Estimates, from a fitted model

For each compound: ML-estimated Debye temperature θ_D [K]; ML-estimated melting point [kelvin]
Ca$_2$Ni$_6$P$_5$ is 420 1500
NaBi$_2$ is 120 700
Ta2S9 is 190 890
Ca0.99Sr0.01IrSi3 (space group I4mm) is 330 1600
SrNi$_2$ is 250 1200
NaSi$_2$ is 400 950
Sc$_{0.98}$Y$_{0.02}$Sb (space group Fm$\bar{3}$m) is 300 2200
FeRhSb$_3$ is 270 1200
Sn$_{0.99}$Tl$_{0.01}$ is 200 490
Nb$_2$Rh$_{17}$ is 450 2100
Gd2In5Pt3 is 210 1500
TaGaSi (space group F$\bar{4}$3m) is 390 1700
Mn$_{2.66}$Rh$_{4.75}$Ir$_{0.25}$B$_2$ is 360 1700
CaIrTl$_2$ (space group Pnma) is 170 1200
YGa2Pr2Se2O4 (space group I4/mmm) is 300 1700
EuCo$_4$Sb$_{12}$ is 270 1200